Approximate values: calculated results with some random noise added.

Within the approximate HSE06 approximation, the metastable transition level ε(-2/-3) measured from the VBM for the Sn_Hf–Ca_Hf center in baddeleyite-type HfO2 takes the value about 5.8 eV.
This section concerns the V_P–Mg_Ga center in zincblende GaP, whose metastable transition level ε(+1/0) measured from the VBM in approximate HSE06 is 0.29 eV.
Entry for Mg on Hf's site next to Zr on Hf's site in HfO2 (Pca21): approximate HSE06 metastable transition level ε(0/-1) measured from the VBM = 1.18 eV.
In the approximate r2SCAN description of N on O's site next to N on O's site in hexagonal La2O3 (P-3m1) (remark: a level of N_O–N_O may be missing), the metastable transition level ε(+2/+1) measured from the VBM is about 1.44 eV.
Approximate PBE0 puts the metastable transition level ε(-2/-3) measured from the VBM for the point defect Ta_Hf in ferroelectric orthorhombic HfO2 (remark: some electrons of Ta_Hf(-3) may be the host's own) at 5.80 eV.
Approximate HSE06 | the V_In–Sn_In center in InGaZnO4 (#10, chemically ordered alloy) (remark: the host may rearrange around Sn_In–v_In(+1)) | metastable transition level ε(+1/0) measured from the VBM | about 0.88 eV
For the metastable transition level ε(-1/-2) measured from the VBM of the H_i–V_Hf center in monoclinic HfO2 (#14), approximate r2SCAN yields 1.1 eV.
Modelling the W_In–C_O center in bixbyite In2O3 (#206) (remark: a level of C_O–W_In may be missing) with approximate r2SCAN, one finds that the metastable transition level ε(+2/+1) measured from the VBM is about 0.83 eV.
